Formula & Space group & System & Functional & Result \\
\hline
Ta$_2$O$_5$ & P2$_1$/m & T/K = 300 & ML-r2SCAN+rVV10 & isotope-pure lattice thermal conductivity (LTC) 8.4 W/m-K \\
Mn$_2$GeO$_4$ & I-42d & - & ML-r2SCAN meta-GGA & mean κ$_{lat}$ at room temperature with no phonon–isotope scattering (r2SCAN phonon BTE) 6.2 W/m-K \\
CuLi$_2$AsS$_4$ & I-4 & T/K = 300 & ML-r2SCAN+rVV10 & isotope-pure lattice thermal conductivity (LTC) 4.6 W/m-K \\
HfBa$_6$S$_8$ & Fm-3m & T/K = 300 & ML-r2SCAN+rVV10 & isotope-pure lattice thermal conductivity (LTC) 2.52 W/m-K \\
MnBa$_2$Se$_3$ & Cmcm & T/K = 300 & ML-r2SCAN+rVV10 & isotope-pure lattice thermal conductivity (LTC) 1.48 W/m-K \\
SmAgO$_2$ & P6$_3$/mmc & - & ML-r2SCAN meta-GGA & mean κ$_{lat}$ at room temperature with no phonon–isotope scattering (r2SCAN phonon BTE) 13.4 W/m-K \\
CaTaSbO6 & Pna21 & at 300 K & ML-r2SCAN meta-GGA & isotope-pure lattice thermal conductivity (LTC) 7.6 W/m-K \\
AsS$_2$ & P2$_1$ & - & ML-r2SCAN+rVV10 & mean κ$_{lat}$ at room temperature with no phonon–isotope scattering (r2SCAN phonon BTE) 1.59 W/m-K \\
Gd$_4$O$_4$Se$_3$ & Amm2 & T/K = 300 & ML-r2SCAN meta-GGA & isotope-pure lattice thermal conductivity (LTC) 5.1 W/m-K \\
AlAgSeS & Cc & - & ML-r2SCAN meta-GGA & mean κ$_{lat}$ at room temperature with no phonon–isotope scattering (r2SCAN phonon BTE) 0.81 W/m-K \\
Sn$_3$Ti$_4$CaO$_{12}$ & R-3 & temperature: 300 & ML-r2SCAN meta-GGA & mean κ$_{lat}$ at room temperature with no phonon–isotope scattering (r2SCAN phonon BTE) 5.5 W/m-K \\
Cu3B3Te5Se3S3 & Cc & - & ML-r2SCAN+rVV10 & mean κ$_{lat}$ at room temperature with no phonon–isotope scattering (r2SCAN phonon BTE) 1.29 W/m-K \\
TaAu$_2$AgSe$_4$ & P-42m & T/K = 300 & ML-r2SCAN+rVV10 & isotope-pure lattice thermal conductivity (LTC) 1.38 W/m-K \\
Zn3V2O8 & R-3m & temperature: 300 & ML-r2SCAN meta-GGA & mean κ$_{lat}$ at room temperature with no phonon–isotope scattering (r2SCAN phonon BTE) 3.3 W/m-K \\
Tl$_2$Li$_2$Na$_2$GeS$_6$ & P6$_3$/m & T/K = 300 & ML-r2SCAN+rVV10 & isotope-pure lattice thermal conductivity (LTC) 0.53 W/m-K \\
WVScO$_7$ & C2/m & temperature: 300 & ML-r2SCAN meta-GGA & mean κ$_{lat}$ at room temperature with no phonon–isotope scattering (r2SCAN phonon BTE) 2.08 W/m-K \\
SrCaPF & Pc & T/K = 300 & ML-r2SCAN meta-GGA & isotope-pure lattice thermal conductivity (LTC) 2.30 W/m-K \\
W$_5$Li$_2$S$_{12}$ & P4/mbm & - & ML-r2SCAN+rVV10 & mean κ$_{lat}$ at room temperature with no phonon–isotope scattering (r2SCAN phonon BTE) 12.9 W/m-K \\
Ba3Si4P6 & C2 & - & ML-r2SCAN+rVV10 & mean κ$_{lat}$ at room temperature with no phonon–isotope scattering (r2SCAN phonon BTE) 1.30 W/m-K \\
Dy$_2$GeO$_5$ & Cmcm & temperature: 300 & ML-r2SCAN meta-GGA & mean κ$_{lat}$ at room temperature with no phonon–isotope scattering (r2SCAN phonon BTE) 4.9 W/m-K \\
Bi$_7$ScMg$_2$Sr$_3$Ba$_3$ & P2$_1$ & - & ML-r2SCAN+rVV10 & mean κ$_{lat}$ at room temperature with no phonon–isotope scattering (r2SCAN phonon BTE) 0.95 W/m-K \\
AuLaS$_2$ & Pnnm & T/K = 300 & ML-r2SCAN+rVV10 & isotope-pure lattice thermal conductivity (LTC) 1.60 W/m-K \\
UCdSr$_2$O$_6$ & P2$_1$/c & T/K = 300 & ML-r2SCAN meta-GGA & isotope-pure lattice thermal conductivity (LTC) 2.58 W/m-K \\
Hg$_2$Tl$_9$LiGe$_{16}$S$_{10}$ & I-42m & T/K = 300 & ML-r2SCAN+rVV10 & isotope-pure lattice thermal conductivity (LTC) 0.39 W/m-K \\
TbCrS3 & Pna21 & - & ML-r2SCAN meta-GGA & mean κ$_{lat}$ at room temperature with no phonon–isotope scattering (r2SCAN phonon BTE) 3.3 W/m-K \\
CdAg$_2$Si$_2$P$_4$ & I-4 & - & ML-r2SCAN meta-GGA & mean κ$_{lat}$ at room temperature with no phonon–isotope scattering (r2SCAN phonon BTE) 1.48 W/m-K \\
SrCa2O3 & I41/acd & temperature: 300 & ML-r2SCAN meta-GGA & mean κ$_{lat}$ at room temperature with no phonon–isotope scattering (r2SCAN phonon BTE) 7.5 W/m-K \\
Ti$_3$Al$_2$Si$_2$S$_{13}$ & P312 & temperature: 300 & ML-r2SCAN meta-GGA & mean κ$_{lat}$ at room temperature with no phonon–isotope scattering (r2SCAN phonon BTE) 4.9 W/m-K \\
NbBiO$_4$ & I4$_1$/a & - & ML-r2SCAN meta-GGA & mean κ$_{lat}$ at room temperature with no phonon–isotope scattering (r2SCAN phonon BTE) 1.68 W/m-K \\
NbO$_5$Te & P4/n & T/K = 300 & ML-r2SCAN+U+rVV10 & isotope-pure lattice thermal conductivity (LTC) 5.7 W/m-K \\
LiAc3GeTe3 & I4132 & at 300 K & ML-r2SCAN+rVV10 & isotope-pure lattice thermal conductivity (LTC) 3.04 W/m-K \\
GaBa$_3$BP$_6$ & R3m & temperature: 300 & ML-r2SCAN meta-GGA & mean κ$_{lat}$ at room temperature with no phonon–isotope scattering (r2SCAN phonon BTE) 1.54 W/m-K \\